Estimates for ideal, clean interfaces

Task: estimate the ML-predicted r²SCAN+rVV10 result for LuMg(110) [Pm-3m] grown on YB6(110) [Pm-3m].
Answer: work of interfacial separation 3.45 J m⁻²

Task: estimate the ML-predicted r²SCAN+rVV10 result for P63/mcm Ta5N6(0001) on R-3m SnSb2Te4(0001) (remark: this method failed a lab check: work of separation).
Answer: work of interfacial separation 1.87 J m⁻²

Task: estimate the ML-predicted r²SCAN+rVV10 result for RuAs2(001) [Pnnm] grown on SrCN2(11-20) [R-3m].
Answer: work of interfacial separation 0.95 J m⁻²

Q: What does ML-predicted r²SCAN+rVV10 give for R-3 SbI3(0001) on R-3m RbSmS2(0001)?
A: The work of interfacial separation is 0.25 J m⁻².

Q: What does ML-predicted r²SCAN+rVV10 give for Pnma Ni2Ge(101) on I4/mmm SrGa4(101)?
A: The work of interfacial separation is 2.67 J m⁻².

Task: estimate the ML-predicted r²SCAN+rVV10 result for Ge(110) [Fd-3m] grown on Ba2CaWO6(112) [I4/m].
Answer: work of interfacial separation 1.25 J m⁻²

Task: estimate the ML-predicted r²SCAN+rVV10 result for P63/mcm Zr5Ge3(10-10) on Fm-3m Pd(100).
Answer: work of interfacial separation 4.96 J m⁻²

Task: estimate the ML-predicted r²SCAN+rVV10 result for Sb2TeSe2(0001) [R3m] grown on As2Te3(001) [C2/m].
Answer: work of interfacial separation 0.28 J m⁻²

Q: What does ML-predicted r²SCAN+rVV10 give for Na(100) [Im-3m] grown on ZrSiSe(001) [P4/nmm]?
A: The work of interfacial separation is 0.8 J m⁻².

Task: estimate the ML-predicted r²SCAN+rVV10 result for Im-3m Li(100) on I4/mmm WSi2(001).
Answer: work of interfacial separation 2.21 J m⁻²

Q: What does ML-predicted r²SCAN+rVV10 give for WSi2(101) [I4/mmm] grown on YCo5(11-21) [P6/mmm]?
A: The work of interfacial separation is 4.08 J m⁻².

Q: What does ML-predicted r²SCAN+rVV10 give for P4/mmm TiAl(101) on Pca21 HfO2(100) (remark: this method failed a lab check: work of separation)?
A: The work of interfacial separation is 1.96 J m⁻².